Rough figures, taken from calculations and perturbed at random

Nickel migration by the vacancy mechanism in TiC (Fm-3m) (rock-salt, on Ti's site, paired with a vacancy of Ti) was studied in approximate r2SCAN (remark: The search reached its limit of time before it had tried every likely hop, so a lower path is likelier than usual; The C atoms round a vacancy of Ti can bond to each other in many ways, of which a search meets only some), where its migration energy (in all three dimensions) equals 5.82 eV.
Within approximate r2SCAN, interstitial As with charge -1 in GeO2 (P3121) (α-quartz) is found to have a long-range migration barrier (at least along [0 0 1]) of 1.53 eV.
Within approximate HSE06, Sb_i [+3] in YF3 (Pnma) (orthorhombic) is found to have an energy barrier for diffusion (excluding formation) (along [0 1 0]) of 1.8 eV.
The interstitial As atom in the +3 charge state in SnO2 (rutile) was studied in approximate HSE06 (remark: r2SCAN's barrier changed by -0.36 eV from the smaller supercell to the larger, so it may not be converged in the cell's size), where its migration barrier (in all three dimensions) equals 1.97 eV.
Within approximate r2SCAN, the Cr_Ni–V_Ni complex in fcc Ni is found to have a migration enthalpy (in all three dimensions) of 1.71 eV.
Within approximate r2SCAN, Sb on interstitial sites in the -1 charge state in ZrSiO4 (I41/amd) (zircon-type) is found to have a migration barrier (along [0 0 1]) of 0.62 eV.
The -1 state of In on the Be site paired with a Be vacancy in BeO (P63mc) (wurtzite) was studied in approximate HSE06, where its kinetic barrier to long-range diffusion (within the (0 0 1) plane) equals 2.21 eV.
Within approximate HSE06, Mo_i [+2] in CaF2 (Fm-3m) (fluorite-type) (remark: r2SCAN's barrier changed by -0.50 eV from the smaller supercell to the larger, so it may not be converged in the cell's size; The program warned of excitonic_instability at the lowest form or on the highest hop, so an electronic state may not be the lowest; At the highest saddle the closed shell isn't the lowest electronic state; If the spin changes on the way, to 2 unpaired electrons, the barrier in r2SCAN in the smaller cell could be as low as 3.77 eV; If the spin changes on the way, to 4 unpaired electrons, the barrier in r2SCAN could be as low as 2.74 eV; If the spin changes on the way, to 4 unpaired electrons, the barrier in HSE06 could be as low as 2.74 eV) is found to have a hopping barrier for long-range diffusion (in all three dimensions) of 3.8 eV.
Within approximate r2SCAN, hydrogen migration by the interstitial mechanism in ZrO2 (P21/c) (monoclinic, charge -1) is found to have a migration barrier (within the (1 0 0) plane) of 1.53 eV.
Within approximate r2SCAN, interstitially diffusing Pt [0] in SnO (P4/nmm) (tetragonal) is found to have a migration barrier (within the (0 0 1) plane) of 0.81 eV.
Ru in interstitial configuration carrying total charge +1 in Al2O3 (corundum, unpaired electrons: 1) was studied in approximate r2SCAN, where its activation energy for migration (within the (0 0 1) plane) equals 2.48 eV.
Vacancy-mediated P_N (V_N partner) in the +1 charge state in AlN (P63mc) (wurtzite) was studied in approximate HSE06, where its rate-limiting migration barrier (within the (0 0 1) plane) equals 5.11 eV.
Within approximate r2SCAN, vacancy-mediated W_Ti (V_Ti partner) in rock-salt TiN is found to have a hopping barrier for long-range diffusion (in all three dimensions) of 4.98 eV.
Within approximate r2SCAN, interstitial Hf in charge state 0 in MoS2 (P63/mmc) (bulk 2H) (remark: In r2SCAN a form with the displaced host atom further from the guest, or the host further rearranged, lies up to 0.3 eV below the lowest compact form; If the spin changes on the way, to 2 unpaired electrons, the barrier in r2SCAN could be as low as 1.14 eV) is found to have a migration barrier (within the (0 0 1) plane) of 0.96 eV.
Within approximate r2SCAN, the interstitial Ar atom carrying total charge 0 in rhombohedral LiTaO3 is found to have an energy barrier for diffusion (excluding formation) (in all three dimensions) of 2.45 eV.
Substitutional Sn on the Ni sublattice diffusing with a Ni vacancy in NiSi (orthorhombic) was studied in approximate r2SCAN, where its migration barrier (along [0 1 0]) equals 2.39 eV.
Vacancy-mediated Pt diffusion in CoSi2 (Fm-3m) (fluorite-type, on Co's site, paired with a vacancy of Co) was studied in approximate r2SCAN, where its hopping barrier for long-range diffusion (in all three dimensions) equals 3.35 eV.
Within approximate r2SCAN, O interstitial in charge state 0 in Si3N4 (P63/m) (β-phase) is found to have a rate-limiting migration barrier (along [0 0 1]) of 1.55 eV.
K on interstitial sites in the +1 charge state in BN (P63/mmc) (hexagonal) was studied in approximate HSE06, where its migration barrier (within the (0 0 1) plane) equals 0.47 eV.
Within approximate r2SCAN, Au atom at an interstitial site, q = +1 in C (Fd-3m) (diamond-cubic) is found to have a kinetic barrier to long-range diffusion (in all three dimensions) of 5.14 eV.
Within approximate r2SCAN, interstitial Ar atoms carrying total charge 0 in SrTiO3 (tetragonal) is found to have a migration barrier (within the (1 -1 0) plane) of 0.91 eV.
O(i) in the 0 charge state in SiGe (F-43m) (ordered zinc-blende) was studied in approximate r2SCAN (remark: The final single points moved r2SCAN's barrier by -0.16 eV, so it depends on the k-points, or on which electronic state a run finds), where its activation energy for migration (in all three dimensions) equals 2.03 eV.
Within approximate r2SCAN, Sb_Si–V_Si pair in the +1 charge state in 3C-SiC (unpaired electrons: 2) is found to have an activation energy for migration (in all three dimensions) of 6.41 eV.
Ru interstitial [+2] in bixbyite Sc2O3 was studied in approximate r2SCAN (remark: At the highest saddle the closed shell isn't the lowest electronic state; If the spin changes on the way, to 2 unpaired electrons, the barrier in r2SCAN could be as low as 3.01 eV; If the spin changes on the way, to 2 unpaired electrons, the barrier in HSE06 could be as low as 3.08 eV), where its diffusion barrier (in all three dimensions) equals 3.83 eV.